Neural-network predictions for real and hypothetical materials

At the ML model of a dielectric-dependent hybrid+SOC level, the interface of CaSnO3 with NaSbO3, (001) orientation, at the in-plane lattice constant of La0.5Y0.5Ga0.25Sc0.75O3 (remark: this method failed a lab check) shows a hole barrier from the first layer into the second of -0.04 eV.
At the ML-r²SCAN+rVV10 level, the Ba3Zr2S7 (001) surface in C2 shows an ionization potential of 4.53 eV.
According to ML-DFT-HSE06, Na3MgCo2O6 in C2 has an electronic permittivity of 4.53.
At the ML-r²SCAN+U level, BaMgMn(PO4)2 in P-1 (at 300 K) shows an isotopically pure lattice thermal conductivity of 1.78 W/(m K).
According to ML-DFT-r2SCAN, the Ta2Co2Rh (221) surface in P4/mbm has an adsorption energy of O by r2SCAN of -2.28 eV.
At the ML-r²SCAN+rVV10 level, the Zr3Pd4Ge4 (100) surface in Immm shows a work function of 4.41 eV.
At the ML-r²SCAN+rVV10 level, a two-layer LuHCl slab (remark: this method failed a lab check) shows a work of separation of 0.236 J/m².
At the ML-DFT-r2SCAN level, the Zr2AlSe (010) surface in Cmcm shows a work function of 3.74 eV.